Surrogate-model predictions

surrogate HSE06 predicts that Si on C's site next to Sn on C's site in 4H-SiC in P63mc has a binding energy of the complex (neutral defects, > 0 is attractive) of -0.16 eV. ML-estimated HSE06 predicts that the complex formed by P on the Ti site and Nb on the Ti site in anatase titanium dioxide in I41/amd has a binding energy of the complex (neutral defects, > 0 is attractive) of 0.24 eV. ML-HSE06 gives the complex formed by N at an interstitial site and Nb on the Zn site in sphalerite (zinc sulfide) a binding energy of the complex (neutral defects, > 0 is attractive) of 2.34 eV. estimated HSE06 gives the complex formed by Ni at an interstitial site and an O monovacancy in rocksalt magnesium oxide a binding energy of the complex (p-type limit, EF = Ev, > 0 is attractive) of -1.98 eV.